These calculated values have been blurred a little, so none is exact

approximate HSE06 gives a vacancy of Hf next to interstitial H in hafnon (HfSiO4) a binding energy of the neutral pair of 6.97 eV.
approximate HSE06 gives a complex of C on the O site and a N atom occupying an O site in α-quartz SiO2 (remark: C_O–N_O(-1) has rearranged away from the named sites; C_O–N_O(-1) may not be converged) a binding energy (attraction positive) for C_O(0) + N_O(-1) → C_O–N_O(-1) of 1.22 eV.
approximate HSE06 predicts that substitutional Al on the Si site as a nearest neighbour of the Al-on-Si substitution in 3C-SiC (F-43m) (remark: Al_Si(0) may not be converged) has a binding energy, neutral complex from neutral partners of 0.05 eV.
approximate r2SCAN gives Ta_int(+4) in ZnS (zinc-blende, unpaired electrons: 1) (remark: In r2SCAN a form with the displaced host atom further from the guest, or the host further rearranged, lies up to 0.2 eV below the lowest compact form) a kinetic barrier to long-range diffusion (in all three dimensions) of 1.54 eV.
approximate HSE06 gives O at a site normally held by N directly beside a single O atom replacing N in bulk hexagonal BN a 0/-1 level relative to the VBM of 5.09 eV.
approximate HSE06 predicts that La(i) carrying total charge +3 in WS2 (bulk 2H) (remark: r2SCAN's barrier changed by -0.44 eV from the smaller supercell to the larger, so it may not be converged in the cell's size) has a kinetic barrier to long-range diffusion (within the (0 0 1) plane) of 1.83 eV.
approximate HSE06 predicts that C on O's site next to interstitial F in monoclinic ZrO2 (remark: C_O–F_i(0) can rearrange into a lower defect; the host may rearrange around C_O–F_i(0); C_O–F_i can rearrange into a lower defect; F_i can rearrange into a lower defect) has a binding energy (positive if they attract) (C_O(+1) + F_i(-1) → C_O–F_i(0)) of 1.82 eV.
approximate HSE06 predicts that B occupying one Mg site and N occupying one O site side by side in rock-salt MgO (remark: B_Mg–N_O(+4) has rearranged away from the named sites; B_Mg–N_O(+4) may not be converged) has a E(+4/0) − E_VBM of 0.96 eV.
approximate HSE06 predicts that Cl on O moving with a neighbouring V_O with charge +1 in Al2O3 (corundum) (remark: At the highest saddle the closed shell isn't the lowest electronic state) has a diffusion barrier (within the (0 0 1) plane) of 4.8 eV.
approximate HSE06 gives a complex of S replacing an O atom and a vacant Hf site in monoclinic HfO2 (remark: S_O–v_Hf(0) can rearrange into a lower defect; S_O–v_Hf can rearrange into a lower defect; the host may rearrange around v_Hf(0)) a pair binding energy at total charge 0 of 7.1 eV.
approximate r2SCAN predicts that Sn_Ti–V_Ti pair in hcp Ti has a long-range migration barrier (within the (0 0 1) plane) of 0.58 eV.
approximate HSE06 predicts that a complex of a tin atom occupying a silicon site and a vacant silicon site in diamond cubic Si has a binding energy of the pair in charge state 0 of 1.25 eV.
approximate HSE06 gives an arsenic atom occupying a nitrogen site next to indium at a gallium site in wurtzite GaN (P63mc) a binding energy, neutral complex from neutral partners of -0.43 eV.
approximate HSE06 predicts that the -1 state of the N_As–V_As complex in GaAs (zinc-blende) (remark: The lowest form's or the saddle's largest moves, in the smaller cell and then in HSE06, add up to over 0.8 Å, so HSE06's value is less sure) has a diffusion barrier (in all three dimensions) of 2.33 eV.
approximate r2SCAN gives the +2 state of the Ni interstitial in zircon, ZrSiO4 (unpaired electrons: 2) a rate-limiting migration barrier (along [0 0 1]) of 0.92 eV.
approximate r2SCAN gives Sb migration by the interstitial mechanism in Sc2O3 (Ia-3) (bixbyite, charge +1) a migration barrier (in all three dimensions) of 2.47 eV.
approximate HSE06 predicts that the C_S-W_Mo pair in bulk 2H-MoS2 has an energy lowering upon pairing, C_S(0) + W_Mo(0) → C_S–W_Mo(0) of -0.7 eV.
approximate r2SCAN predicts that Ta on interstitial sites carrying total charge +2 in AlAs (F-43m) (zinc-blende, unpaired electrons: 3) (remark: If the spin changes on the way, to 1 unpaired electrons, the barrier in r2SCAN could be as low as 2.27 eV; If the spin changes on the way, to 1 unpaired electrons, the barrier in HSE06 could be as low as 2.34 eV) has a migration barrier (in all three dimensions) of 2.34 eV.
approximate r2SCAN predicts that mobile interstitial Zn in charge state +2 in TiO2 (I41/amd) (anatase) has an energy barrier for diffusion (excluding formation) (in all three dimensions) of 0.39 eV.
approximate r2SCAN gives Ni_i, q = +2 in SnO2 (rutile, unpaired electrons: 2) (remark: By the program's test, r2SCAN's top is a crossing of two electronic states, and not a smooth saddle) an activation energy for migration (along [0 0 1]) of 1.19 eV.
approximate HSE06 predicts that O at a N site next to an extra, interstitial H atom in wurtzite AlN (remark: at or just beyond a band edge in HSE06) has a ε(0/-2) − E_V of 5.53 eV.
approximate HSE06 gives the Si_Al-V_La pair in rhombohedral LaAlO3 a binding energy at E_F = mid-gap of 0.1 eV.
approximate HSE06 gives the Ga_Sb-Te_Sb pair in cubic GaSb (remark: Ga_Sb(0) may not be converged) a binding energy (positive if they attract) (between neutral defects) of 0.86 eV.
approximate HSE06 predicts that the nearest-neighbour configuration of the Ga_Ge substitutional defect and Ga substituting for Ge in rutile GeO2 has a ε(-1/-2) − E_V of 0.84 eV.